Machine-learning estimates, not calculations

[surrogate r²SCAN+rVV10] lanthanum(001)/V-terminated 211 MAX-type vanadium aluminum carbide (0001) interface (remark: this method has passed no lab check, and failed one on pairs that react): work of interfacial separation per unit area = 2.8 J m-2
[surrogate r²SCAN+rVV10] P63/m Si3N4(10-10) on P63/mmc LiNbO2(0001): interface separation energy = 2.1 J m-2
[surrogate r²SCAN+rVV10] P6_3/mmc Ti2GaC(0001)/P2/c indium tantalate (110) (remark: this method failed a lab check: work of separation): interface separation energy = 3.4 J m-2
[surrogate r²SCAN+rVV10] R-3c lanthanum aluminate (10-14)/Pm-3m potassium auride oxide (110): interface separation energy = 0.6 J m-2
[surrogate r²SCAN+rVV10] Fm-3m aluminum(100)/P6_3mc copper(I) iodide (10-10) (remark: this method failed a lab check: work of separation): interface separation energy = 0.8 J m-2
[surrogate r²SCAN+rVV10] R-3m antimony telluride (0001)/Fm-3m lithium oxide (111): interface separation energy = 0.3 J m-2
[surrogate r²SCAN+rVV10] Cmcm niobium monoboride (111)/Pm-3m YZn(110): interface separation energy = 3.1 J m-2
[surrogate r²SCAN+rVV10] Mo(110) on LaInO3(100) (orthorhombic perovskite structure) (remark: this method failed a lab check: a work of adhesion's change between two substrates): work of interfacial separation per unit area = 2.5 J m-2
[surrogate r²SCAN+rVV10] Fm-3m TaN(100) on I41/amd MoB(001): interface separation energy = 4.6 J m-2
[surrogate r²SCAN+rVV10] P63/mmc Mg(0001) on C2/c Pd5B2(100): interface separation energy = 2.9 J m-2
[surrogate r²SCAN+rVV10] P63/mmc TaS2(0001) on Fddd SrN6(113) (remark: this method failed a lab check: work of separation): interface separation energy = 0.3 J m-2
[surrogate r²SCAN+rVV10] P63/mmc K3P(10-10) on I4/mmm RbAgO(101): interface separation energy = 0.6 J m-2
[surrogate r²SCAN+rVV10] P4mm barium titanate (110)/I4/mmm Rb2HgO2(001): interface separation energy = 0.3 J m-2
[surrogate r²SCAN+rVV10] R-3m AgScO2(01-12)/R-3m NaHoS2(10-11): interface separation energy = 1 J m-2
[surrogate r²SCAN+rVV10] I4/mmm La2BiO2(101)/R-3m LaSb5O12(10-14) (remark: this method failed a lab check: work of separation): interface separation energy = 2 J m-2
[surrogate r²SCAN+rVV10] P6_3mc zinc oxide (10-10)/Pnma gadolinium scandate (110): interface separation energy = 1.5 J m-2